| Crystal | Space group | Case | Method | Remark | (0/+1) donor level above the valence band [eV] |
|---|---|---|---|---|---|
| KEr(SO4)2 | R3 | K(i) | ML-DFT-HSE06 | further charges may be stable; 4f levels left out | 6.35 |
| CaCd(AsO4)F | C2/c | V(As) | ML-r2SCAN with HSE06 band edges | further charges may be stable | 2.57 |